Values estimated by a neural network (not first-principles results)

ML-r2SCAN+rVV10 shifted to the HSE06 gap run on Mg₂AlO₃Cl (P4/nmm, no. 129) finished: refractive index at 589 nm (across c) = 1.73
ML-r2SCAN run on Hf₂ZrPt₃Sb₄ (P-4m2, no. 115) finished: reflectance (450 nm) = 48.2 %
ML-r2SCAN+rVV10 and r2SCAN run on cesium telluride (R-3m, no. 166) finished: hole polaron mass = 4.1 m_e
ML-r2SCAN run on Hf₆CoTe₂ (P-62m, no. 189) finished: widest phonon gap = 10 cm-1
ML-r2SCAN run on Ta3N2 (C2/m) finished: states at the Fermi level = 0.319 per eV per atom
ML-r2SCAN shifted to the HSE06 gap with spin–orbit coupling run on ScB₂O₄(OH) (P3₁, no. 144) finished: birefringence at long wavelengths = 0.0249
ML-r2SCAN run on Sc₄ZnInAg₂ (R3m, no. 160) finished: volume = 20.6 Å³ per atom
ML-r2SCAN run on LaSrPdSb₂ (P4/nmm, no. 129) finished: elastic constant (C33) = 90 GPa